Surrogate-model predictions

The first-neighbour pair formed by Ta on the Hf sublattice and an interstitial Li atom in monoclinic HfO2 (space group P21/c) was studied in estimated HSE06 (remark: shallow levels aren't counted), where its location of ε(+1/0) above the valence band edge equals 4.78 eV.
The Al_Si-Sn_C pair in 4H-SiC was studied in ML-HSE06 (remark: shallow levels aren't counted), where its transition level above valence band (+2/+1) equals 0.06 eV.
A sulfur-for-oxygen substitution adjacent to an interstitial vanadium atom in sapphire (alumina) was studied in ML-predicted HSE06 (remark: shallow levels aren't counted), where its E(+1/0) - E_VBM equals 6.21 eV.
Within surrogate HSE06, the nearest-neighbour configuration of Cu at an interstitial site and Cu at an interstitial site in quartz (SiO2) (space group P3221) (remark: shallow levels aren't counted) is found to have a +2/0 thermodynamic level (from VBM) of 4.11 eV.